Surrogate-model predictions

formula, method, remark, work of separation [J/m²]
cubic bismuth ruthenate (100) on a cubic HfMo2 (100) substrate, ML-r²SCAN+rVV10, -, 5.4
tetragonal Nb5Te4 (100) on a cubic tantalum nitride (100) substrate, ML-r²SCAN+rVV10, -, 0.7
Pnma SrNbO3(100) on P6/mmm ThNi2(10-10), ML-r²SCAN+rVV10, -, 2.6
cubic SrTl (100) on a rhombohedral gallium germanium telluride (0001) substrate, ML-r²SCAN+rVV10, this method failed a lab check: work of separation, 0.9
P6/mmm LaZn5(10-10) on Pm-3m SrZrO3(100), ML-r²SCAN+rVV10, this method failed a lab check: work of separation, 1.7
tetragonal CuAu (001) on a cubic ThRh3 (100) substrate, ML-r²SCAN+rVV10, -, 4.9
P63/mmc Zr(10-10) on Pm-3m LaSn3(100), ML-r²SCAN+rVV10, -, 2.9
cubic barium stannate (110) on a monoclinic Cu2SiS3 (010) substrate, ML-r²SCAN+rVV10, -, 1.8
tetragonal Ba2ZnN2 (001) on a rhombohedral RbTmS2 (0001) substrate, ML-r²SCAN+rVV10, -, 0.3
P6/mmm ThNi2(0001) on P6/mmm YSi2(10-11), ML-r²SCAN+rVV10, -, 3.6
tetragonal Ti4O5 (100) on a tetragonal lanthanum oxyfluoride (001) substrate, ML-r²SCAN+rVV10, this method failed a lab check: work of separation, 1.6
hexagonal Ta3AlC2 (0001) on a tetragonal thallium monoselenide (100) substrate, ML-r²SCAN+rVV10, this method failed a lab check: work of separation, 2.4
P-4m2 AlGaAs2(100) [zincblende (110)] on Pm-3m UO3(110), ML-r²SCAN+rVV10, -, 1.4
hexagonal molybdenum disulfide (0001) on a trigonal strontium metaantimonate (11-20) substrate, ML-r²SCAN+rVV10, -, 0.3
P63/mmc ZrNi3(0001) on P6/mmm TaB2(0001), ML-r²SCAN+rVV10, -, 4.8
Pm-3m TmMg(110) on Pm-3m NbRh3(111), ML-r²SCAN+rVV10, -, 3.8
cubic HoTl (110) on an orthorhombic rubidium tetrachlorozincate (010) substrate, ML-r²SCAN+rVV10, this method failed a lab check: work of separation, 0.6
Cmcm VB(111) on Cmcm ScGe(010), ML-r²SCAN+rVV10, -, 2.8
tetragonal zinc tin antimonide (100) on a cubic sodium iodide (100) substrate, ML-r²SCAN+rVV10, -, 0.2
Fm-3m TaN(100) on P63/mmc Zr(10-10), ML-r²SCAN+rVV10, -, 3.5
cubic Co2MnAl (111) on a cubic palladium (111) substrate, ML-r²SCAN+rVV10, -, 4.7
bismuth (0001)/olivine-type beryllium aluminate (101), ML-r²SCAN+rVV10, this method failed a lab check: a work of adhesion's change between two substrates, 0.5
tetragonal yttrium disilicide (001) on a monoclinic tantalum diantimonide (20-1) substrate, ML-r²SCAN+rVV10, -, 1.3
tetragonal titanium aluminide (101) on a monoclinic gadolinium tantalate (001) substrate, ML-r²SCAN+rVV10, this method failed a lab check: work of separation, 2
Fd-3m MgCu2(110) on F-43m CuI(110), ML-r²SCAN+rVV10, this method failed a lab check: work of separation, 1.3
cubic lithium antimonide (110) on an orthorhombic beryllium silicon nitride (010) substrate, ML-r²SCAN+rVV10, -, 1.3
cubic beryllium sulfide (110) on a monoclinic HgCdO2 (100) substrate, ML-r²SCAN+rVV10, -, 1.1
Im-3m W(110) on P-3m1 Ag2F(01-11), ML-r²SCAN+rVV10, -, 2.4
tetragonal Nb4N5 (001) on a cubic titanium carbide (100) substrate, ML-r²SCAN+rVV10, -, 2.2
trigonal tantalum hemicarbide (0001) on an orthorhombic Ti6Ge5 (010) substrate, ML-r²SCAN+rVV10, -, 4.3
lead (001)/Sr-terminated cubic perovskite-type strontium molybdate(IV) (001), ML-r²SCAN+rVV10, "this method has passed no lab check, and failed one on pairs that react", 0.7
orthorhombic yttrium scandate (100) on an orthorhombic sodium magnesium fluoride (001) substrate, ML-r²SCAN+rVV10, -, 2.2